ML-RPBE predicts that the (100) surface of TiFe4Pd [F-43m] has a DFT (RPBE) adsorption energy for N* of -1.3 eV.
ML-r²SCAN with HSE06 band edges gives calcium incorporated on the scandium sublattice (Ca(Sc)) in Sc4C3 [I-43d] (in the growth regime where the defect forms most readily) (remark: further charges may be stable) a defect formation energy with E_F halfway between the VBM and CBM of 0.9 eV.
ML-DFT (r2SCAN) predicts that LuNbO4 [P2/c] has an effective mass of electrons of 2.5 mₑ.
ML-DFT (r2SCAN) predicts that MgAgHg [Pm-3m] has a plasma energy of 8.3 eV.